These calculated values have been blurred a little, so none is exact.

For Ge_Al, Ge_Ga or Ge_In at the In0.5Al0.5P/In0.5Ga0.5P(001) interface (1.55×10¹⁴ per cm²), the partitioning energy (bulk In0.5Al0.5P minus bulk In0.5Ga0.5P) expected from approximate r²SCAN is about 0.1 eV.
Turning to cadmium substituted for aluminum or gallium at the interface between Al0.25Ga0.75As and the GaAs(001) substrate (1.56×10¹⁴ per cm²), the approximate HSE06 partitioning energy (bulk Al0.25Ga0.75As minus bulk GaAs) amounts to about -0.04 eV.
Estimated E(impurity in Ge) − E(impurity in Si) for Sb replacing Ge or Si at the interface between Ge and the Si(110) substrate (1.59×10¹⁴ per cm²) (approximate HSE06): 0.1 eV.
The approximate r²SCAN partitioning energy (bulk In0.5Al0.5P minus bulk In0.5Ga0.5P) for O in place of P at the interface of In0.5Al0.5P on In0.5Ga0.5P(001) (1.55×10¹⁴ per cm²) is -0.9 eV.
We consider substitutional Be on Ge or Si sites at the Si0.75Ge0.25/Si(110) interface (1.19×10¹⁴ per cm²) (remark: the alloy is an ordered stand-in), for which the approximate HSE06 E(impurity in Si0.75Ge0.25) − E(impurity in Si) is about -0.37 eV.
The approximate HSE06 partitioning energy (bulk In0.5Al0.5As minus bulk InP) for boron substituted for aluminum or indium at the interface between In0.5Al0.5As and the InP(001) substrate (1.43×10¹⁴ per cm²) is about 0.05 eV.
Modelling substitutional Zn on Ge or Si sites at the Si0.5Ge0.5/Si(111) interface (1.95×10¹⁴ per cm²) (remark: the alloy is an ordered stand-in) with approximate HSE06, one finds that the E(impurity in Si0.5Ge0.5) − E(impurity in Si) is -0.62 eV.
For zinc occupying germanium or silicon sites at the interface of silicon grown on (001)-oriented Si0.75Ge0.25 (1.66×10¹⁴ per cm²) (remark: the alloy is an ordered stand-in), approximate HSE06 gives the partitioning energy (bulk Si minus bulk Si0.75Ge0.25) as about 0.42 eV.
For the partitioning energy (bulk In0.25Ga0.75N minus bulk GaN) for boron substituted for gallium or indium at the interface between In0.25Ga0.75N and the GaN(0001) substrate (2.85×10¹⁴ per cm²), the approximate r²SCAN value is about -0.67 eV.
Based on approximate HSE06, the partitioning energy (bulk AlN minus bulk GaN) for substitutional Se on the N site at the AlN/GaN(0001) interface (2.85×10¹⁴ per cm²) is estimated at 0.80 eV.
Note on substitutional N on Ge or Si sites at the Si0.5Ge0.5/Si(001) interface (1.69×10¹⁴ per cm²) (remark: another sort of site lies lower; the alloy is an ordered stand-in): E(impurity in Si0.5Ge0.5) − E(impurity in Si) with approximate r²SCAN is about 0.08 eV.
In the approximate HSE06 description of Pb in place of Ge or Si at the interface of Ge on Si(111) (1.95×10¹⁴ per cm²), the E(impurity in Ge) − E(impurity in Si) is about 0.0 eV.
With exchange and correlation described by approximate r²SCAN, the partitioning energy (bulk AlN minus bulk GaN) for scandium substituted for aluminum or gallium at the interface between AlN and the GaN(0001) substrate (2.85×10¹⁴ per cm²) is about -0.15 eV.
Result for interstitial Na at the Ge/Si0.25Ge0.75(001) interface (1.59×10¹⁴ per cm²) (remark: the alloy is an ordered stand-in), approximate HSE06 level, partitioning energy (bulk Ge minus bulk Si0.25Ge0.75): 0.10 eV.
For iron substituted for gallium or indium at the interface between In0.25Ga0.75As and the GaAs(001) substrate (1.56×10¹⁴ per cm²), the approximate r²SCAN partitioning energy (bulk In0.25Ga0.75As minus bulk GaAs) is about -0.1 eV.
